Machine-learning estimates, not calculations

| crystal | symmetry | case | theory | remark | result |
|---|---|---|---|---|---|
| germanium | - | nearest-neighbor pair of Pt on the Ge site and N replacing a Ge atom | estimated HSE06 | shallow levels aren't counted | +1/0 transition level relative to the CBM (downward) 0.59 eV |
| bixbyite In2O3 | - | In at a site normally held by O in the first coordination shell of Ca occupying one In site | estimated HSE06 | - | charge-conserving binding energy for Ca_In(-1) + In_O(+5) → Ca_In–In_O(+4) 3.1 eV |
| beta-Si3N4 | - | Fe on the Si sublattice and substitutional P on the Si site on neighbouring sites | estimated HSE06 | shallow levels aren't counted | thermodynamic charge transition level (-3/-5) from the valence band 5.7 eV |
| crystalline InGaZnO4, with Ga and Zn ordered in rows | - | lanthanum replacing a gallium atom next to lithium on the zinc site | ML-HSE06 | - | energy lowering upon pairing, La_Ga(0) + Li_Zn(-1) → La_Ga–Li_Zn(-1) 0.15 eV |
| theta-Al2O3 | C2/m | nearest-neighbor pair of a Si atom occupying an Al site and C substituting for O | ML-HSE06 | - | binding energy (positive if they attract) (Fermi level at the valence band's top) -1.79 eV |
| β-Ga2O3 | - | nearest-neighbor pair of a Cl atom at an interstitial site and a Ta_Ga substitution | ML-HSE06 | - | binding energy (positive if they attract) (Fermi level at mid-gap) -0.43 eV |
| wurtzite AlN | P63mc | Ag_Al-N_i pair | ML-predicted HSE06 | - | binding energy (positive if they attract) (between neutral defects) 2.83 eV |
| ZrSiO4 | I41/amd | C_Zr substitution next to zinc substituting for silicon | ML-HSE06 | - | binding energy when E_F lies at the valence band's top 0.9 eV |
| rutile TiO2 | P42/mnm | Cu interstitial with a single Ta atom replacing Ti as its nearest neighbour | ML-HSE06 | - | binding energy (positive if they attract) (between neutral defects) 0.17 eV |
| diamond cubic Si | Fd-3m | interstitial Cr next to interstitial vanadium (V, which isn't a vacancy) | surrogate HSE06 | - | association energy for Cr$_\text{i}^{+}$ + vanadium$_\text{i}^{0}$ -> (Cr$_\text{i}$–vanadium$_\text{i}$)$^{+}$ (positive if bound) 1.03 eV |
| rock-salt MgO | - | Y_Mg–V_Mg complex in charge state -1 | ML-estimated HSE06 | - | migration barrier 2.78 eV |
| rutile GeO2 | - | N_O-V_O pair [-1] | surrogate r2SCAN | - | migration enthalpy 3.65 eV |
| ZnSe | - | Pd in interstitial configuration, q = 0, zinc-blende | estimated r2SCAN | - | diffusion barrier 0.47 eV |
| cubic BN | - | Nb_B with a neighbouring V_B in charge state -1 | ML-HSE06 | - | rate-limiting migration barrier 3.95 eV |
| monoclinic ZrO2 | - | Zn_Zr-V_Zr pair, q = -6 | ML-estimated HSE06 | - | kinetic barrier to long-range diffusion 2.23 eV |
| zinc-blende ZnTe | - | extra Cu atom between lattice sites and one B atom in place of a host Zn atom on neighbouring sites | surrogate HSE06 | shallow levels aren't counted | transition level above valence band (+2/0) 1.42 eV |